## TaIrCuAl (F-43m)
ML-DFT-r2SCAN results
unscreened plasma energy of free electrons: 1.5 eV

## Pt3Sn(111)/VB(111) (CrB type) stack
ML-r2SCAN+rVV10 results
spacing: 1.8 Å